formula  symmetry  system  functional  remark  result
amorphous Te81Al19 oxynitride with 33% N  -  -  ML-DFT-HSE06  a learned potential made the glass  predicted bandgap with tail states 2.7 eV
Pt₂Si₃(0001) contact on BiOF(001)  -  -  ML-r2SCAN+rVV10 with HSE06 band edges  this method failed a lab check  Schottky barrier to the conduction band 0.3 eV
Zn₃P₂(100)/Ge₃N₄(10-10), fit 2  -  -  ML-r2SCAN+rVV10 with HSE06 band edges  -  valence band lineup (Zn₃P₂ measured from Ge₃N₄) 1.5 eV
RaMg₃Zr₄O₁₂  I4mm  -  ML-r2SCANh  -  E_f -3.4 eV/atom
β-AlGaO₃/β-In₀.₅Al₀.₅GaO₃ interface on a (001) β-Al₀.₅Ga₁.₅O₃ substrate  -  -  an ML model of a dielectric-dependent hybrid+SOC  this method failed a lab check  valence band lineup (β-AlGaO₃ measured from β-Al₀.₅In₀.₅GaO₃) -0.4 eV
CsLi₂As  I4₁/amd  -  ML-DFT-r2SCAN  -  predicted electronic band gap 1.1 eV
Sb₂CuMnS₄  Fddd  -  ML-r2SCAN+rVV10  -  E_f -0.4 eV/atom
IrTe₂/1L GaTe  -  -  ML-r2SCAN+rVV10 with HSE06 band edges  this method failed a lab check  Schottky barrier to the conduction band 1.1 eV
Ca₅LaMg₄AgW₃₁  Pmmn  -  ML-r2SCAN, quasi-harmonic to first order  -  r²SCAN orientation-averaged coefficient of linear thermal expansion at 300 K 7 ppm/K
PtN₂S₂  C2/m  point defect C(N)  ML-DFT-HSE06  further charges may be stable  acceptor level (-1/0) above Ev 2.0 eV
potassium chlorate(VII) (KClO₄)  Pnma  vacancy-mediated K self-diffusion, ion charge: 2, path: the easiest  ML-r2SCAN on a learned potential's paths  -  migration energy 0.7 eV
SrTm₂Se₄  Pnma  -  ML-r2SCAN and r2SCAN+rVV10  -  εs 15